Estimates, from a fitted model

For each compound: ML-estimated v_L [km/s]; ML-estimated melting point [kelvins]; ML-estimated formation enthalpy per atom [eV/at.]
Ba2NbInS6 (P21/c), 4.48, 1479, -1.58
lutetium copper telluride LuCuTe, 3.51, 1572, -0.82
ZrVN2, 7.9, 2575, -1.50
F$_2$, 2.49, 78.0, -0.22
iron sulfide Fe$_{17}$S$_{18}$, 4.78, 1423, -0.51
CaHg$_{0.2}$H$_{1.8}$O$_2$, 4.50, 964, -1.94
NaCaSb, 4.18, 1350, -0.91
Te$_3$Cr$_2$Ge$_3$O$_{12}$, 4.81, 1322, -1.66